Neither calculated nor measured, every value below is a machine-learned model's estimate of what the named method would find. Some random noise has been added.

The defect-pair binding energy (all species neutral, positive for attraction) obtained with estimated HSE06 for W at an interstitial site and a monovacancy in adjacent positions in the germanium lattice is 2.81 eV.
If estimated r2SCAN is used for the Ag(111)-on-Hf-ended aluminium diboride-type HfB2(0001) interface carrying an amount of C equivalent to 0.11 ML (remark: not checked against measurements), the resulting interfacial work of separation is 2.95 J/m2.
Within the estimated HSE06 approximation, the defect-pair binding energy for an interstitial B atom and an interstitial Zr atom in adjacent positions in the SiGe, ordered as zinc blende (the real alloy is random) lattice (remark: all defects neutral) takes the value 2.1 eV.
The short answer is that the estimated HSE06 capture energy (drop in energy on adding one neutral interstitial to the neutral cluster) for the defect in Ge made by adding an extra Nb atom between lattice sites to a vacant site bordered by four Zn in substitutional positions is 2.1 eV.
For the interface segregation energy (referenced to the dopant inside the semiconductor, negative if the best interface site attracts it) for an interface between Zr5Ge3 and SiGe(001) containing one vanadium atom in an interstitial position (remark: an idealized interface), the estimated r2SCAN value is about -1.7 eV.
Entry for a single Sn2V defect in silicon after capturing the Ag interstitial: estimated HSE06 incremental binding energy (separate cluster and interstitial minus the combined complex, all neutral) = about 3.3 eV.
Turning to a single Co interstitial where YSi meets Ge(110) (remark: an idealized interface), the estimated r2SCAN bulk-to-interface segregation energy amounts to -2.3 eV.
[estimated HSE06] The pair binding energy for Si with a substitutional Al atom sitting right next to interstitial Al (remark: all defects neutral) is 1.88 eV.
For Ta(110) in contact with N-ended Ta2N(-12-11) (ε-Fe2N structure) across an interface containing an amount of O equivalent to 2/3 ML (remark: this method has passed no lab check, and failed one on pairs that react), the estimated r2SCAN+rVV10 relaxed interfacial work of separation is about 2.40 J/m².
The estimated HSE06 prediction for the neutral complex binding energy of a pair of adjacent defects in wurtzite AlN comprising one Sn atom in place of a host Al atom and an interstitial Cr atom is 0.73 eV.
With the estimated HSE06 functional, the pair stabilization energy (energy saved by combining two neutral defects into a neutral complex) for interstitial Au as a nearest neighbour of a single Sc atom replacing Si in Si2N2O works out to about 1.8 eV.
